Machine-learning estimates for materials that may not exist:

ML-r2SCAN meta-GGA run on KLi4Bi2RuO6 (space group P2_1) finished: hole mass = 8.9 m_e
ML-r2SCAN+rVV10 run on C6H16F2N2Mn (space group Cc) finished: hole mass = 35 m_e
ML-r2SCAN meta-GGA run on CuAlSeO (space group Cc) finished: hole mass = 1.30 m_e
ML-r2SCAN meta-GGA run on Li2AgMgF8 (space group Cmmm) finished: hole mass = 6.0 m_e
ML-r2SCAN+rVV10 run on SrIr2F12 (space group C2) finished: hole mass = 28.7 m_e
ML-r2SCAN meta-GGA run on Zn8Hg4S9O3 (space group P21) finished: hole mass = 1.24 m_e
ML-r2SCAN meta-GGA run on La3Nd5O12 (space group I-43m) finished: hole mass = 6.5 m_e
ML-r2SCAN meta-GGA run on Ba3Mn3O7 (space group Cc) finished: hole mass = 14.5 m_e
an ML model of a calculation of effective masses (r2SCAN on HSE06's structure, without spin-orbit coupling) run on Li2InAsO2N2 (space group Pmn21) finished: mean hole mass = 1.93 mₑ
ML-r2SCAN+U+rVV10 run on Mn2GeCl6 (space group C2/m) finished: hole mass = 2.56 m_e
ML-r2SCAN+rVV10 run on K2TiBr6 (potassium hexabromotitanate) (space group Fm-3m) finished: hole mass = 1.30 m_e
ML-r2SCAN+rVV10 run on BaAl2Tl12Si3Ge3S22 (space group P-1) finished: hole mass = 1.69 m_e
ML-r2SCAN meta-GGA run on La3YN4 (space group Pm-3m) finished: hole mass = 0.53 m_e
ML-r2SCAN meta-GGA run on Ge3WN6 (space group P1) finished: hole mass = 2.25 m_e
ML-r2SCAN+rVV10 run on P4H14Cl2N2OV (space group C2/c) finished: hole mass = 30.7 m_e
an ML model of a calculation of effective masses (r2SCAN on HSE06's structure, without spin-orbit coupling) run on Rb4TiAl2TeO6 (space group Cmcm) finished: mean hole mass = 1.93 mₑ